crystal, functional, remark, static dielectric constant
amorphous B0.4Zr0.23Al0.21Si0.16O0.761N0.623, ML-r²SCAN, a learned potential made the glass, 10
amorphous 34.1In2O3–45SnO2–20.9La2O3 (mol%), ML-r²SCAN, a learned potential made the glass, 18